Neither calculated nor measured, every value below is a machine-learned model's estimate of what the named method would find. Some random noise has been added.

Based on ML-predicted r²SCAN, the interfacial segregation energy (energy at the preferred interface site, taking the semiconductor interior as zero) for a single vanadium interstitial placed at the tungsten diboride-on-silicon(111) interface (remark: an idealized interface) is estimated at -3.3 eV.
System: B on the Si sublattice at the interface of silicon(100) with an overlayer of hafnium digermanide (remark: an idealized interface); functional: ML-predicted r²SCAN; segregation energy per dopant atom: about -0.52 eV.
The value we adopt for the ML-predicted r²SCAN segregation energy (best interface site versus semiconductor bulk, negative values favour pile-up) of O at an interstitial site at the interface of yttrium antimonide on silicon(111) (remark: an idealized interface) is -1.5 eV.
When the C_i defect located at the SiGe(100)/ScCo (relaxed from COD 1523971) boundary (remark: an idealized interface) is treated with ML-predicted r²SCAN, the segregation energy (dopant energy at the best interface site minus that inside the semiconductor) is -2.36 eV.
Note that the ML-predicted r²SCAN segregation energy (best interface site versus semiconductor bulk, negative values favour pile-up) for the YPt₃/germanium(110) heterointerface hosting an extra Ti atom between lattice sites (remark: an idealized interface) is about -2.0 eV.
The ML-predicted r²SCAN prediction for the interfacial dopant segregation energy of a substitutional Zn atom at the silicon(110) face beneath a layer of sodium (remark: an idealized interface) is -1.2 eV.
Based on ML-predicted r²SCAN, the dopant segregation energy for S substituting for Si at the interface of gallium on silicon(110) (remark: an idealized interface) is estimated at about -2.1 eV.
Question: For an extra Mo atom between lattice sites at the interface that silicon(100) forms with La₅Si₃ (remark: an idealized interface), what is the segregation energy per atom (most stable interface position minus a position inside the semiconductor) in ML-predicted r²SCAN? Answer: -2.0 eV.
Based on ML-predicted r²SCAN, the dopant segregation energy (positive if the dopant prefers the semiconductor interior to every interface site) for a single C atom replacing Si sitting between the cobalt disilicide film and the silicon(111) surface (remark: an idealized interface) is estimated at 0.5 eV.
With ML-predicted r²SCAN, the dopant segregation energy (positive if the dopant prefers the semiconductor interior to every interface site) for the F interstitial at the silicon(111) face beneath a layer of cobalt monosilicide (FeSi type) (remark: an idealized interface) is -1.91 eV.
Question: For Al on a host lattice site at the Ti₂Ga₃ (relaxed from COD 1522704)/silicon(100) interface (remark: an idealized interface), what is the dopant segregation energy (positive if the dopant prefers the semiconductor interior to every interface site) in ML-predicted r²SCAN? Answer: -1.3 eV.
Property: segregation energy; system: the Pd₃B/silicon(100) interface with interstitial Pd (remark: an idealized interface); ML-predicted r²SCAN value: -2.09 eV.
The ML-predicted r²SCAN number for the segregation energy (energy change on moving the dopant from inside the semiconductor to its most stable interface site) of an interface between amorphous Al₂Hf₂O₇ and silicon(100) containing the Te-on-Si substitution (remark: an idealized interface; a learned potential made the glass) is -0.82 eV.
[ML-predicted r²SCAN] The dopant segregation energy (best interface site relative to the semiconductor interior, negative if the interface is preferred) for the Be_Si substitutional defect at the interface of Ti₂In₅ on silicon(100) (remark: an idealized interface) is about -2.1 eV.
Method: ML-predicted r²SCAN; property: segregation energy (negative when the best interface site is more stable than a site inside the semiconductor); structure: Nb at an interstitial site at the buried interface of Er₃Si₅ (AlB2 type with ordered vacancies)-covered germanium(100) (remark: an idealized interface); value: -2.5 eV.
For an interface between ruthenium dioxide (rutile type) and germanium(100) containing one Co atom in an interstitial position (remark: an idealized interface), the solute segregation energy (energy with the dopant at its preferred interface site less that with it in the semiconductor) expected from ML-predicted r²SCAN is -0.8 eV.
Entry for the nickel monosilicide/germanium(111) interface with a substitutional B atom (remark: an idealized interface): ML-predicted r²SCAN segregation energy (final minus initial energy as the dopant leaves the semiconductor interior for the best interface site) = about -0.09 eV.
